Approximate values: calculated results with some random noise added.

Approximate dielectric-dependent hybrid with spin–orbit coupling puts the electron barrier from the first layer into the second for the junction between LaSc₀.₇₅In₀.₂₅O₃ and SrZr₀.₂₅Hf₀.₇₅O₃ grown on LaSc₀.₇₅In₀.₂₅O₃(001) (remark: this method failed a lab check: barrier for electrons) at -0.59 eV.
For the 2D heterostructure CdPSe₃/MoSe₂ (remark: this method failed a lab check: barrier for holes), we find the approximate r2SCAN+rVV10 with HSE06 band edges hole barrier from the lower sheet into the upper to be 0.99 eV.
Approximate DFT-r2SCAN upper bound on the migration barrier (in all three dimensions) for He migration by the interstitial mechanism in Al2O3 (C2/m, θ-phase, charge 0): 2.22 eV.
The unrelaxed work of separation that approximate DFT-r2SCAN assigns to a Ba/amorphous SiO₂ stack (remark: a learned potential made the glass) is 3.90 J/m².
In the approximate r2SCAN+rVV10 description of the Co(0001)–1L ZrS₂ interface, the unrelaxed work of separation is 1.6 J/m².
Within approximate DFT-HSE06, the metastable transition level above valence band (0/-1) for Hf on the Si site next to P on the Si site in alpha-quartz SiO₂ (P3₂21, #154) (remark: Hf_Si–P_Si(-1) has rearranged away from the named sites; the host may rearrange around Hf_Si–P_Si(-1)) comes to 5.1 eV.
Note on F on the O site next to a Ti vacancy in tetragonal SrTiO₃ (remark: sensitive to the host's soft mode; the perfect host can distort, which the reference lacks; the host may rearrange around F_O–v_Ti(+1); F_O–v_Ti can rearrange into a lower defect): transition level above valence band (+1/-3) with approximate DFT-r2SCAN is 0.76 eV.
For Zn_Al, Zn_Ga or Zn_In at the In₀.₅Al₀.₅As/In₀.₅Ga₀.₅As(001) interface (sheet concentration of 1.44×10¹⁴ atoms/cm²), the energy relative to the main interface site (in place of Ga, in the second atomic layer of In0.5Ga0.5As) at the approximate DFT-r2SCAN level of theory is about 0.05 eV.
With approximate DFT-HSE06, the binding energy (positive if they attract) (between neutral defects) for Sn on Zn's site next to a vacancy of Zn in wurtzite ZnO (P63mc) is 4.93 eV.
